These calculated values have been blurred a little, so none is exact

Calculations on substitutional N on the S sublattice diffusing with a S vacancy in charge state +1 in ZnS in F-43m (zinc-blende) with approximate HSE06 yield a diffusion barrier (in all three dimensions) of 2.94 eV.
Calculations on O_F bound to a nearest-neighbour F vacancy with charge 0 in YF3 in Pnma (orthorhombic) with approximate r2SCAN yield a diffusion barrier (in all three dimensions) of 0.32 eV.
With approximate r2SCAN, we obtain for interstitial sulfur diffusion in ZrSiO4 in I41/amd (zircon-type, charge -2) (remark: In r2SCAN a form with the displaced host atom further from the guest, or the host further rearranged, lies up to 0.7 eV below the lowest compact form) a migration enthalpy (along [0 0 1]) of 0.81 eV.
With approximate r2SCAN, we obtain for N atom at an interstitial site in Al in Fm-3m (fcc) a migration barrier (in all three dimensions) of 1.08 eV.